# Neural-network predictions (not calculations)

We ran ML-r²SCAN+rVV10 with HSE06 band edges on a Bi(0001) [R-3m]/Ba2ZnO3(001) [C2/c] Schottky contact (remark: this method failed a lab check) and found that its Schottky barrier height for electrons is 1.94 eV.
We ran ML-r²SCAN+rVV10 with HSE06 band edges on a vacancy on the Dy sublattice (V_Dy) in Cs1 Dy1 Hg1 Te3 (#63) (defect formation energy minimized over growth conditions) (remark: further charges may be stable) and found that its defect formation enthalpy with the Fermi energy at midgap is 0.99 eV.
When amorphous Al43Te34Se23 is calculated with ML-r²SCAN+rVV10 (remark: a learned potential made the glass), the elastic modulus (E) is 34.2 GPa.
We ran ML-r2SCAN on a neutral vacancy on the Si sublattice (V_Si) in Si1 Ti1 (#221) (Si-rich regime) and found that its ΔEf is 0.02 eV.
When the (20-21) surface of SrAg4Zn (P-6m2) is calculated with ML-r2SCAN, the surface energy γ is 0.84 J/m².
When La1 N1 O5 Si2 Sr1 (#2) is calculated with ML-HSEsol, the estimated bandgap is 5.45 eV.
We ran ML-r2SCAN on amorphous 71GeO2·29MgO (remark: a learned potential made the glass) and found that its estimated bandgap with tail states is 3.45 eV.
We ran ML-r²SCAN with hybrid band edges on Lu2Zn2O5/GaN (remark: a learned potential made the glass; this method failed a lab check) and found that its electron injection barrier is 0.31 eV.
We ran an ML model of a dielectric-dependent hybrid + SOC on the junction between BiAlO3 and PbTi0.5Ge0.5O3, (001) orientation, at the in-plane lattice constant of BaTiO3 (remark: this method failed a lab check) and found that its conduction-band edge of PbTi0.5Ge0.5O3 above that of BiAlO3 is 0.81 eV.
We ran ML-r²SCAN+rVV10 with HSE06 band edges on an Ir(100) [Fm-3m]/ZnGeP2(101) [I-42d] Schottky contact (remark: this method failed a lab check) and found that its Schottky barrier height for electrons is 1.27 eV.
When Ni4 Se2 Sn7 (#164) is calculated with ML-r2SCAN, the ΔEf is -0.21 eV/atom.
When the (100) face of Ag1 O16 Zr7 (#1) is calculated with ML-r2SCAN, the energy of sulfur adsorption with the regularized-restored SCAN (r²SCAN) functional is -0.01 eV.
When Ge2 Mg1 O7 Sr2 (#2) is calculated with ML-r2SCAN, the effective mass of holes is 6.6 m₀.
We ran ML-r2SCAN on the (11-28) face of S2 Sn1 Zn1 (#186) (from the bulk band edges) and found that its valence band maximum below the vacuum level is 5.17 eV.
When MgSiN2(100) [Pna21] with a ZnCl2(110) [Pna21] overlayer is calculated with ML-r²SCAN+rVV10 (remark: this method failed a lab check), the work of separation (WoS) is 1.25 J/m².
We ran ML-r²SCAN with hybrid band edges on Hf0.7Tb0.3O1.85/Ge7Sn (remark: a learned potential made the glass; this method failed a lab check; 4f levels left out) and found that its electron injection barrier is 3.14 eV.
We ran ML-r2SCAN on a film of PtSn4 on GaN(000-1) and found that its interface energy per unit area is 1.38 J/m².
When a vacancy on the N sublattice (V_N) in Ba1 N4 Ti1 Zn3 (#8) is calculated with ML-r²SCAN with HSE06 band edges (remark: further charges may be stable), the (1+/0) defect level above the top of the valence band is 2.21 eV.
When CuZn on CdZnTe2(001) is calculated with ML-r2SCAN, the interface energy per unit area is 0.93 J/m².
When Al1 Hf2 Ru3 (#123) is calculated with ML-r2SCAN, the Drude plasma energy ħΩ_p is 5.08 eV.
We ran ML-r2SCAN on C3 Sc3 Ti2 Zr1 (#10) and found that its estimated bandgap is 0.00 eV.
We ran ML-r2SCAN on Sc7In3 (Cmmm) and found that its bulk modulus B is 66 GPa.
We ran ML-r²SCAN+rVV10 on Sr2CaF6 (Immm) and found that its me* is 0.57 m₀.
When the (101) face of B4 La3 Rh4 Sr1 (#10) is calculated with ML-r²SCAN+rVV10, the surface energy γ is 1.27 J/m².